Estimates from a network trained on simulations for possibly hypothetical materials (not simulated directly).

A Se vacancy defect in Cu2HgSiTe2Se2 in P1 (in the growth that favours it most) was studied in ML-r2SCAN with HSE06 band edges (remark: further charges may be stable), where its defect formation energy with EF halfway between the VBM and CBM equals 1.22 eV. O/Mo site exchange in ordered Mo0.5W0.5O2 in P4_2/mnm (charge: 0) was studied in ML-r2SCAN, where its energy cost of swapping two nearby atoms equals 9.56 eV. Within ML-r2SCAN, Na2ThOs4Mn2P2 in P4/nmm is found to have a shear modulus G of 46.1 GPa. Within ML-r2SCAN, LaSF in F-43m is found to have a conduction-band effective mass of 0.83 mₑ. Ba3Cr6MoP13O47 in P-1 was studied in ML-r2SCAN+U, where its predicted band gap equals 1.71 eV. A Mg-on-Ba antisite defect in BaMg(CO3)2 in R-3c (in the growth that favours it most) was studied in ML-r2SCAN with HSE06 band edges (remark: further charges may be stable), where its defect formation energy with EF halfway between the VBM and CBM equals 1.77 eV. Within ML-r2SCAN+rVV10, CdBeTe2 in Pna21 (remark: without LO-TO splitting) is found to have a top zone-centre optical mode of 461 cm-1. A (1 1 0)-oriented surface of FeScTaO5 in Pbca was studied in ML-r2SCAN+U, where its surface formation energy equals 1.10 J/m^2. Within ML-r2SCAN+rVV10 with HSE06 band edges, Pnma YCuS2(101) on P21/c HfO2(11-1) is found to have a VBM of YCuS2 relative to HfO2 of 2.51 eV. Within ML-RPBE, a (1 3 -3)-oriented surface of Pd6B in C2/c is found to have a work function Φ of 4.75 eV. TaSiP3O11 in P2_1/c was studied in ML-r2SCAN+U and HSE06, where its static dielectric constant equals 6.33. amorphous gallium oxynitride (GaO1.39N0.073) was studied in ML-r2SCAN (remark: a learned potential made the glass), where its predicted band gap (tail states included) equals 2.88 eV. a-Mg0.67Ti0.18W0.15Ox was studied in ML-r2SCAN+rVV10 (remark: a learned potential made the glass), where its E-modulus equals 108 GPa. A neutral Ge vacancy defect in LaSi2Ge2 in I4/mmm (Ge-rich) was studied in ML-r2SCAN, where its E_f equals 0.03 eV. A H interstitial defect in Mg2ZnS3 in Cc (in the growth that favours it most) was studied in ML-r2SCAN with HSE06 band edges (remark: further charges may be stable), where its defect formation energy with EF halfway between the VBM and CBM equals 1.93 eV. Within ML-r2SCAN+rVV10 with HSE06 band edges, La(111) bonded to PbWO4(101) is found to have a φBn of 0.97 eV.